Surrogate-model predictions

film of monoclinic MoTe<sub>2</sub>(001) on cubic V<sub>3</sub>Si(100) by estimated r²SCAN+rVV10 → ideal work of separation 1.6 J m⁻²
film of trigonal Li<sub>2</sub>CeP<sub>2</sub>(0001) on rhombohedral CuInO<sub>2</sub>(11-20) by estimated r²SCAN+rVV10 → ideal work of separation 1.1 J m⁻²
R-3m LiPb(01-12) on Fm-3m Au(111) by estimated r²SCAN+rVV10 → ideal work of separation 1.6 J m⁻²
film of tetragonal Nb<sub>4</sub>N<sub>5</sub>(100) on hexagonal Er(0001) by estimated r²SCAN+rVV10 → ideal work of separation 3.7 J m⁻²
film of orthorhombic Cr<sub>3</sub>C<sub>2</sub>(001) on cubic Cu<sub>3</sub>TaS<sub>4</sub>(100) by estimated r²SCAN+rVV10 (remark: this method failed a lab check: work of separation) → ideal work of separation 1.8 J m⁻²
P21/m Ir4Si5(001) on P6/mmm TaB2(10-11) by estimated r²SCAN+rVV10 → ideal work of separation 2.8 J m⁻²
film of tetragonal MnAl(001) on tetragonal MgH<sub>2</sub>(100) by estimated r²SCAN+rVV10 (remark: this method failed a lab check: work of separation) → ideal work of separation 1.5 J m⁻²
film of cubic YZn(111) on rhombohedral CuCrO<sub>2</sub>(11-20) by estimated r²SCAN+rVV10 (remark: this method failed a lab check: work of separation) → ideal work of separation 3 J m⁻²